Machine-learning estimates, not calculations

At the surrogate r2SCAN+rVV10 level, CoGa3(111) deposited on Ga(001) shows an interface separation energy of 1.74 J/m².

According to surrogate r2SCAN+rVV10, Al(001)/TiSi2(001) (C54 type) (remark: this method has passed no lab check, and failed one on pairs that react) has a work of interfacial separation per unit area of 2.5 J/m².

At the surrogate r2SCAN+rVV10 level, NbSi2(10-10) deposited on Nb4O5(100) shows an interface separation energy of 4.19 J/m².

According to surrogate r2SCAN+rVV10, LaZn(100) deposited on Sc2C(0001) has an interface separation energy of 2.36 J/m².

At the surrogate r2SCAN+rVV10 level, Mo(110) deposited on La2O2Se(0001) (remark: this method failed a lab check: work of separation) shows an interface separation energy of 1.52 J/m².

At the surrogate r2SCAN+rVV10 level, NbB2(0001) deposited on Al(111) shows an interface separation energy of 4.05 J/m².

At the surrogate r2SCAN+rVV10 level, Si2N2O(110) deposited on BeO(0001)A shows an interface separation energy of 2.42 J/m².

According to surrogate r2SCAN+rVV10, PbO(100) deposited on NaBiO3(0001) has an interface separation energy of 0.4 J/m².